Surrogate-model predictions

{"compound": "HfSiO4", "space_group": "I41/amd", "system": "nearest-neighbour pair of the Hf vacancy and a single Mg atom replacing Si", "method": "ML-HSE06", "remark": "shallow levels aren't counted", "thermodynamic charge transition level (-2/-4) from the valence band [eV]": 2.48}
{"compound": "3C-SiC", "system": "Au atom occupying a C site next to interstitial Si", "method": "estimated HSE06", "energy gain upon Au_C(0) + Si_i(+2) → Au_C–Si_i(+2) [eV]": 1.92}
{"compound": "diamond", "system": "W in interstitial configuration carrying total charge +2", "method": "ML-estimated HSE06", "energy barrier for diffusion (excluding formation) [eV]": 3.41}
{"compound": "beta-Ga2O3", "system": "Li on Ga's site next to Mo on Ga's site", "method": "ML-HSE06", "remark": "shallow levels aren't counted", "thermodynamic +1/0 level above the valence band [eV]": 1.95}
{"compound": "HfZrO4", "space_group": "Pc", "system": "nearest-neighbor pair of phosphorus on the hafnium site and a B_Hf substitution, an ordered alloy", "method": "estimated HSE06", "remark": "shallow levels aren't counted", "(+1/0) level measured from the valence band maximum [eV]": 0.98}
{"compound": "α-Al2O3", "system": "Si replacing an Al atom beside Na substituting for Al", "method": "ML-HSE06", "neutral complex dissociation energy [eV]": 7.29}
{"compound": "wurtzite GaN", "system": "nearest-neighbor pair of an extra, interstitial Na atom and Fe in place of one Ga atom", "method": "surrogate HSE06", "remark": "shallow levels aren't counted", "E_C − ε(+1/0) [eV]": 1.16}
{"compound": "polar orthorhombic HfO2", "system": "substitutional Zr on the Hf site as a nearest neighbour of W at a site normally held by Hf", "method": "estimated HSE06", "binding energy for E_F pinned at the conduction band's bottom [eV]": -0.35}
{"compound": "wurtzite AlN", "space_group": "P63mc", "system": "Cl_i defect immediately neighbouring a single In atom replacing Al", "method": "ML-HSE06", "binding energy (positive if they attract) (In_Al(0) + Cl_i(0) → In_Al–Cl_i(0)) [eV]": 0.16}
{"compound": "ZrO2", "system": "B interstitial in charge state -1, monoclinic", "method": "estimated r2SCAN", "diffusion barrier [eV]": 1.57}
{"compound": "diamond cubic Si", "space_group": "Fd-3m", "system": "interstitial vanadium (V, which isn't a vacancy) next to interstitial vanadium (V, which isn't a vacancy)", "method": "surrogate HSE06", "binding energy Eb (EF at the CBM, energy cost of separating the pair) [eV]": 1.5}
{"compound": "bixbyite In2O3", "system": "Ba_In substitution next to a Be_In substitution", "method": "ML-predicted HSE06", "binding energy for Ba_In(0) + Be_In(+1) → Ba_In–Be_In(+1) [eV]": 1.63}
{"compound": "zinc-blende ZnTe", "system": "Sr on Zn's site next to interstitial Be", "method": "surrogate HSE06", "remark": "shallow levels aren't counted", "thermodynamic +2/0 level above the valence band [eV]": 1.41}
{"compound": "Sc2O3", "system": "F on interstitial sites, q = -1, bixbyite", "method": "ML-HSE06", "rate-limiting migration barrier [eV]": 1.54}
{"compound": "wurtzite ZnO", "system": "substitutional Ta on the Zn sublattice next to an extra, interstitial Li atom", "method": "surrogate HSE06", "remark": "shallow levels aren't counted", "charge transition level (+4/+3) below the conduction band minimum [eV]": 1.14}
{"compound": "rock-salt MgO", "system": "vacancy on the O sublattice and the O vacancy side by side", "method": "ML-HSE06", "binding energy (positive if they attract) (between neutral defects) [eV]": 0.1}